Estimated by a model fitted to DFT

estimated HSE06 predicts that Ge in place of one Si atom next to a P_Si substitution in 3C-SiC has a neutral binding energy of -0.01 eV.

ML-predicted HSE06 gives calcium at a hafnium site paired with an indium atom occupying a hafnium site in polar orthorhombic HfO2 a binding energy for E_F pinned at the conduction band's bottom of -0.28 eV.

surrogate HSE06 predicts that the Ge_Al-Nb_Al complex in α-Al2O3 has a pair binding energy (Ge_Al(+1) + Nb_Al(+2) → Ge_Al–Nb_Al(+3)) of -0.81 eV.